Surrogate-model predictions.

Bi2OS2 (001) with a Sb2Te (0001) overlayer / ML-r2SCAN+rVV10 with HSE06 band edges (remark: this method failed a lab check) / n-type barrier height -0.11 eV